Estimates for ideal, clean interfaces

Crystal & Method & Remark & Ideal work of separation [J m-2] \\
\hline
NbAs(001) (I4$_{1}$md) on top of LuN(100) (Fm$\bar{3}$m) & surrogate r2SCAN+rVV10 & this method failed a lab check: work of separation & 4.22 \\
I41/amd Sn(101) on P63/mmc AuSn(0001) & surrogate r2SCAN+rVV10 & - & 1.82 \\
TaO$_{2}$(100) (P4$_{2}$/mnm) on top of GeTe(100) (Fm$\bar{3}$m) & surrogate r2SCAN+rVV10 & this method failed a lab check: work of separation & 0.3 \\
CuSe$_{2}$(001) (Pnnm) on top of NaN$_{3}$(11$\bar{2}$0) (R$\bar{3}$m) & surrogate r2SCAN+rVV10 & this method failed a lab check: work of separation & 0.31 \\